Machine-learning estimates, not calculations

Formula; Functional; Remark; Work of separation [J/m²]
film of Fe₃Al₂Si₄(010) on YP(100); ML-predicted r2SCAN+rVV10; -; 1.37
R-3m RbTmS2(0001) on P4/nmm LaSF(001); ML-predicted r2SCAN+rVV10; -; 0.23
film of SrMg₂As₂(0001) on CeO₂(110); ML-predicted r2SCAN+rVV10; -; 1.74
Al₃Sc(111)–LiGaO₂(010) interface; ML-predicted r2SCAN+rVV10; this method failed a lab check: a work of adhesion's change between two substrates; 1.78
film of SrHg(110) on Rb₂PtS₂(011); ML-predicted r2SCAN+rVV10; this method failed a lab check: work of separation; 0.48
Ga(010) on PtSi(011) (MnP structure); ML-predicted r2SCAN+rVV10; this method has passed no lab check, and failed one on pairs that react; 2.09
film of Ta₂GaC(0001) on RbF(100); ML-predicted r2SCAN+rVV10; this method failed a lab check: work of separation; 0.26
film of BaAg₂(011) on Lu(101̄0); ML-predicted r2SCAN+rVV10; -; 1.64
Fd-3m LiZn(111) on P4/mmm CuAu(001); ML-predicted r2SCAN+rVV10; -; 2.73
film of TaAs(101) on Mo₂C(010); ML-predicted r2SCAN+rVV10; -; 3.81
film of Sb₂TeSe₂(0001) on Ba₂ZnAs₂(010); ML-predicted r2SCAN+rVV10; -; 0.52
film of Ba₃W₂O₉(011̄2) on NiFe₂O₄(100) [spinel (110)]; ML-predicted r2SCAN+rVV10; -; 0.73
film of In(101) on TiC(100); ML-predicted r2SCAN+rVV10; -; 1.55
film of MgBe₂N₂(0001) on PtS(101); ML-predicted r2SCAN+rVV10; -; 0.7
film of Ti(0001) on Mg₂V₂O₇(010); ML-predicted r2SCAN+rVV10; this method failed a lab check: work of separation; 3.73
film of LaCd(110) on CuGaS₂(101); ML-predicted r2SCAN+rVV10; this method failed a lab check: work of separation; 1.81